Predictions of a model fitted to DFT for known or invented materials (not simulated directly).

rhombohedral CoLa2O6Zn (space group #148); ML-r2SCAN+U; heat of formation: -2.59 eV atom⁻¹
monoclinic Hg2Te3Zn (space group #7); ML-r2SCAN+rVV10; heat of formation: -0.27 eV atom⁻¹
orthorhombic AlGa3V12 (space group #28); ML-r²SCAN; heat of formation: -0.22 eV atom⁻¹
hexagonal GdRhY (space group #194); ML-r²SCAN; heat of formation: -0.63 eV atom⁻¹
orthorhombic ClFrNa2Te (space group #63); ML-r2SCAN+rVV10; heat of formation: -1.55 eV atom⁻¹
triclinic As7GeSbSi3Zn4 (space group #1); ML-r2SCAN+rVV10; heat of formation: -0.19 eV atom⁻¹
Na4Pu3AsS8 (space group R-3m); ML-r²SCAN; heat of formation: -1.59 eV atom⁻¹
monoclinic Ba3Ge2P4 (space group #14); ML-r²SCAN; heat of formation: -0.97 eV atom⁻¹
tetragonal Al2Pd3Rh (space group #123); ML-r²SCAN; heat of formation: -0.70 eV atom⁻¹
orthorhombic AuLuSrTe3 (space group #63); ML-r2SCAN+rVV10; heat of formation: -1.31 eV atom⁻¹
Si5O6 (space group P-4m2); ML-r2SCAN+U; heat of formation: -2.32 eV atom⁻¹
triclinic S7Sb2Sc (space group #2); ML-r2SCAN+rVV10; heat of formation: -0.64 eV atom⁻¹
CdInCrS4 (space group Imma); ML-r²SCAN; heat of formation: -0.89 eV atom⁻¹
orthorhombic HgK2S2 (space group #72); ML-r2SCAN+rVV10; heat of formation: -0.99 eV atom⁻¹
cubic CHfRu3 (space group #221); ML-r²SCAN; heat of formation: -0.37 eV atom⁻¹
orthorhombic GeIr2PdSc2YZn2 (space group #38); ML-r²SCAN; heat of formation: -0.80 eV atom⁻¹
hexagonal Al2BaPd3 (space group #191); ML-r²SCAN; heat of formation: -0.81 eV atom⁻¹
FrPaTe3 (space group Pm-3m); ML-r2SCAN+rVV10; heat of formation: -1.11 eV atom⁻¹
rhombohedral HfN6Zn2Zr9 (space group #160); ML-r²SCAN; heat of formation: -1.40 eV atom⁻¹
LaCu2InO5 (space group I4/mcm); ML-r²SCAN; heat of formation: -1.75 eV atom⁻¹
tetragonal Co3PdSe2Te6 (space group #123); ML-r2SCAN+rVV10; heat of formation: -0.19 eV atom⁻¹
Mg3WO6 (space group R-3); ML-HSE06; heat of formation: -2.56 eV atom⁻¹
orthorhombic IrMo2Pt (space group #47); ML-r²SCAN; heat of formation: -0.32 eV atom⁻¹
orthorhombic Rh4Si2Y (space group #62); ML-r²SCAN; heat of formation: -1.01 eV atom⁻¹
KInS2 (space group I4/mcm); ML-r²SCAN; heat of formation: -1.14 eV atom⁻¹
monoclinic MoSe16Ti2VZr4 (space group #12); ML-r2SCAN+rVV10; heat of formation: -1.26 eV atom⁻¹
BaZrAl10In (space group P4/mmm); ML-r²SCAN; heat of formation: -0.19 eV atom⁻¹
orthorhombic Ge4V7Zn9 (space group #49); ML-r²SCAN; heat of formation: -0.19 eV atom⁻¹
NbPt9Zn2 (space group P4/mmm); ML-r²SCAN; heat of formation: -0.53 eV atom⁻¹
orthorhombic CoCuMn3Ti (space group #67); ML-r²SCAN; heat of formation: -0.09 eV atom⁻¹
Pd2B3 (space group C2/m); ML-r²SCAN; heat of formation: 0.01 eV atom⁻¹
orthorhombic Ca4Co13Cu4Rh2 (space group #21); ML-r²SCAN; heat of formation: -0.01 eV atom⁻¹